Surrogate-model predictions for known or invented materials (not calculations):

ML-r2SCAN run on InBaF5 (P-1, no. 2) finished: static k value = 9.4
ML-r2SCAN run on Sr5Si2N6 (C2/c, no. 15) finished: static k value = 19.6
ML-HSEsol run on BiLuLaLiO6 (P21, no. 4) finished: static k value = 19.9
ML-r2SCAN and HSE06 run on Fe3Ca2O5 (Cmmm, no. 65) finished: static k value = 18.0
ML-r2SCAN run on Li2KBO3 (P1, no. 1) finished: static k value = 7.1
ML-r2SCAN run on Ca2Be(PO4)2·2H2O (P-1, no. 2) finished: static k value = 7.5
ML-r2SCAN+U, with HSE06's ε∞ run on Fe3Mn3Li4Sb2S16 (P1, no. 1) finished: static k value = 12.8
ML-r2SCAN+U and HSE06 run on VLuSiCO7 (Cmcm, no. 63) finished: static k value = 8.9